Estimated by a model fitted to DFT

We ran ML-r2SCAN+rVV10 on 3C-Ag (100)/trirutile-type MgTa2O6 (100) (remark: this method failed a lab check: work of separation) and found that its work of separation (WoS) is 0.59 J/m^2. We ran ML-r2SCAN+rVV10 on Be (0001) in contact with N-terminated ε-TaN-type TaN (11−21) (remark: this method has passed no lab check, and failed one on pairs that react) and found that its interfacial cleavage energy is 2.71 J/m^2. We ran ML-r2SCAN+rVV10 on cubic Ge (110)/rhombohedral SrCN2 (01-12) and found that its work of separation (WoS) is 0.91 J/m^2. We ran ML-r2SCAN+rVV10 on cubic pyrochlore Ca2Ta2O7 (110)/cubic LaAlO3 (110) and found that its work of separation (WoS) is 1.12 J/m^2. When La(001) on MgWO4(010) (wolframite structure) is calculated with ML-r2SCAN+rVV10 (remark: this method failed a lab check: a work of adhesion's change between two substrates), the interfacial cleavage energy is 1.39 J/m^2. When InSe (0001) (P63/mmc)/SiO2 (001) (I-42d) is calculated with ML-r2SCAN+rVV10, the work of separation (WoS) is 0.43 J/m^2. We ran ML-r2SCAN+rVV10 on TiAl (101) in contact with diamond-type C (110) (remark: this method failed its lab check) and found that its interfacial cleavage energy is 4.77 J/m^2. We ran ML-r2SCAN+rVV10 on hexagonal Ti (10-10)/cubic Ca (110) and found that its work of separation (WoS) is 1.9 J/m^2. When face-centered cubic Pd (100)/hexagonal Ru2B3 (10-11) is calculated with ML-r2SCAN+rVV10, the work of separation (WoS) is 4.5 J/m^2. When defect chalcopyrite ZnAl2Se4 (100)/orthorhombic MgGeN2 (010) is calculated with ML-r2SCAN+rVV10, the work of separation (WoS) is 0.43 J/m^2. We ran ML-r2SCAN+rVV10 on monoclinic PbTi3O7 (101)/zinc-blende BN (110) and found that its work of separation (WoS) is 0.87 J/m^2. We ran ML-r2SCAN+rVV10 on cubic SrMg (110)/rhombohedral RbTmS2 (10-14) (remark: this method failed a lab check: work of separation) and found that its work of separation (WoS) is 1.05 J/m^2. When orthorhombic Pt3Ge2 (100)/rhombohedral RbLuO2 (10-14) is calculated with ML-r2SCAN+rVV10 (remark: this method failed a lab check: work of separation), the work of separation (WoS) is 1.45 J/m^2. We ran ML-r2SCAN+rVV10 on Cu(001) on NiGe(011) (MnP structure) (remark: this method has passed no lab check, and failed one on pairs that react) and found that its interfacial cleavage energy is 2.6 J/m^2. When monoclinic NdCuS2 (001)/tetragonal Na2HgO2 (110) is calculated with ML-r2SCAN+rVV10, the work of separation (WoS) is 0.65 J/m^2. When monoclinic Ir4Si5 (001)/tetragonal TaAs (101) is calculated with ML-r2SCAN+rVV10, the work of separation (WoS) is 3.46 J/m^2. We ran ML-r2SCAN+rVV10 on I4/mcm Cr5B3(101) on Cmc21 Bi2GeO5(100) (remark: this method failed a lab check: work of separation) and found that its work of separation (WoS) is 3.45 J/m^2. When Al (001) in contact with IrSi (011) is calculated with ML-r2SCAN+rVV10 (remark: this method has passed no lab check, and failed one on pairs that react), the interfacial cleavage energy is 2.7 J/m^2. We ran ML-r2SCAN+rVV10 on face-centered cubic Au (110)/orthorhombic ScAlN2 (110) [wurtzite (10-10)] (remark: this method failed a lab check: work of separation) and found that its work of separation (WoS) is 1.79 J/m^2. When P6/mmm MgB2(10-10) on F-43m InSb(110) is calculated with ML-r2SCAN+rVV10 (remark: this method failed a lab check: work of separation), the work of separation (WoS) is 1.18 J/m^2. We ran ML-r2SCAN+rVV10 on orthorhombic LaYO3 (110)/hexagonal AlN (10-10) and found that its work of separation (WoS) is 1.97 J/m^2. We ran ML-r2SCAN+rVV10 on TiSi2 (021) (Cmcm)/body-centered cubic V (100) and found that its work of separation (WoS) is 4.36 J/m^2. We ran ML-r2SCAN+rVV10 on orthorhombic Cu3Sn (100)/tetragonal MoSi2 (110) and found that its work of separation (WoS) is 2.59 J/m^2. We ran ML-r2SCAN+rVV10 on trigonal BaZnO2 (0001)/hexagonal K3As (10-10) and found that its work of separation (WoS) is 0.86 J/m^2. We ran ML-r2SCAN+rVV10 on Pmn21 Cu2HgSiSe4(110) on Fm-3m Rb2O(100) and found that its work of separation (WoS) is 0.68 J/m^2. When hexagonal V2AlC (0001)/hexagonal InGaO3 (0001) is calculated with ML-r2SCAN+rVV10 (remark: this method failed a lab check: work of separation), the work of separation (WoS) is 3.56 J/m^2. When cubic NaF (100)/tetragonal SnO2 (100) is calculated with ML-r2SCAN+rVV10, the work of separation (WoS) is 0.67 J/m^2. When Fm-3m BaF2(111) on C2/c CaGa4O7(20-1) is calculated with ML-r2SCAN+rVV10, the work of separation (WoS) is 0.93 J/m^2. When Co (0001) in contact with LaPO4 (001) is calculated with ML-r2SCAN+rVV10 (remark: this method failed a lab check: a work of adhesion's change between two substrates), the interfacial cleavage energy is 0.83 J/m^2. When C2/m Zn2V2O7(021) on Pnma YScO3(100) is calculated with ML-r2SCAN+rVV10, the work of separation (WoS) is 1.25 J/m^2. When orthorhombic LaRh (010)/tetragonal TiAlN2 (110) [rock salt (100)] is calculated with ML-r2SCAN+rVV10, the work of separation (WoS) is 1.82 J/m^2. We ran ML-r2SCAN+rVV10 on Nb(110) on Ti-ended TiB2(0001) (aluminium diboride structure) (remark: this method has passed no lab check, and failed one on pairs that react) and found that its interfacial cleavage energy is 4.91 J/m^2.